Within ML-r²SCAN+rVV10, Si5S6 (space group C2/m) is found to have a shear modulus of 14.3 GPa.

the La-Rh-Ga compound LaRh5Ga2 (space group #71) was studied in ML-r2SCAN meta-GGA, where its energy of formation equals -0.58 eV/atom.

Within ML-r²SCAN+rVV10, P21 HfZrO4(001) [ferroelectric hafnia (100)] on P-1 Nb2Se9(001) (remark: this method failed a lab check) is found to have a work of separation of 0.53 J/m².

cubic Dy2O3(110) grown on CrB-type NiB(111) was studied in ML-r²SCAN+rVV10 (remark: this method failed a lab check), where its work of separation equals 1.67 J/m².

a-Se-As-Ge (18 at.% As and 4 at.% Ge, balance Se) was studied in ML-HSE06 hybrid DFT (remark: a learned potential made the glass), where its estimated gap without tail states equals 2.20 eV.

Within ML-r²SCAN+rVV10 with HSE06 band edges, a tetragonal PtS(112)/trigonal MgBr2(0001) junction is found to have a valence offset (film less substrate) of 2.69 eV.

niobium iron molybdenum nitride (NbFeMo2N) (space group #81) was studied in ML-r2SCAN meta-GGA, where its shear modulus equals 110 GPa.

the junction between LaxBi1−xScO3 (x = 0.5) and SrTixGe1−xO3 (x = 0.75), strained to SrTiO3 (001) was studied in an ML model of a dielectric-dependent hybrid+SOC (remark: this method failed a lab check), where its hole barrier from the first layer into the second equals 0.81 eV.

Within ML-r2SCAN meta-GGA, a stack with a mixed oxide of barium (50%) and calcium (50%) between amorphous SiO2 and amorphous HfO2 (remark: a learned potential made the glass; this method failed a lab check; the HfO2 is largely crystalline) is found to have a threshold shift of -1.181 V.

the TaSe2/1L-GaTe junction was studied in ML-r²SCAN+rVV10, where its unrelaxed work of separation equals 0.26 J/m².

R-3 CaMgC2O6(10-14) on Fm-3m PbTe(110), fit 2 was studied in ML-r²SCAN+rVV10 with HSE06 band edges, where its valence offset (film less substrate) equals -3.46 eV.

Within ML-r²SCAN+rVV10 on a learned potential's paths, v_Se migration in aluminum titanium selenide (AlTiSe3) (space group #36) (path: the easiest) is found to have a migration barrier of 1.12 eV.

yttrium barium hydride (YBaH) (space group #63) was studied in ML-HSE06 hybrid DFT, where its estimated band gap equals 0.00 eV.

Within ML-r2SCAN meta-GGA, Ta5O12F (space group #51) is found to have a hole mass of 2.74 m_e.

a-HfAlZrON (23.6 at.% Hf, 14.4 at.% Al, 2 at.% Zr, 34.8 at.% O and 25.2 at.% N) was studied in ML-r2SCAN meta-GGA (remark: a learned potential made the glass), where its static dielectric constant equals 19.1.

a hexagonal InN(11-20)/monoclinic Ga2O3(100) junction was studied in ML-r²SCAN+rVV10 with HSE06 band edges, where its valence offset (film less substrate) equals 1.88 eV.

Within ML-r²SCAN+rVV10, Pt3Sn(111) deposited on X2 oxyorthosilicate-type Y2SiO5(001) (remark: this method failed a lab check) is found to have a work of separation of 1.10 J/m².

Within ML-r2SCAN meta-GGA, Rh4Ge2O7S3 (space group I41/amd) is found to have a mean electron mass of 0.85 m_e.

the Zr-Ag-Sn compound Zr2AgSn (space group #123) was studied in ML-DFT (PBEsol), where its phonon-limited resistivity at 300 K equals 30.0 μΩ cm.

Au(001) deposited on Mo-terminated A15-type Mo3Si(110) was studied in ML-r²SCAN+rVV10 (remark: this method failed a lab check), where its work of separation equals 3.55 J/m².

Within ML-r2SCAN meta-GGA, the Ba-La-Pd-Ga compound BaLaPd2Ga2 (space group #164) is found to have an energy of formation of -0.77 eV/atom.

HfGe/SiGe(100) was studied in ML-r2SCAN meta-GGA, where its interface energy equals 1.28 J/m².

amorphous Sr87Se7Zn6 oxide was studied in ML-r²SCAN with HSE06's shift (remark: a learned potential made the glass; this method failed a lab check), where its estimated Tauc gap equals 3.70 eV.

A substitutional Mg impurity at the Ga site (MgGa) in AgGaGeS4 (space group #82) was studied in ML-r²SCAN with HSE06 band edges (remark: further charges may be stable), where its transition level above valence band (0/-1) equals 0.53 eV.